In contrast, the aluminum bismuth iodide AlBiI<sub>6</sub> has an ML-estimated E_g of 1.97 eV.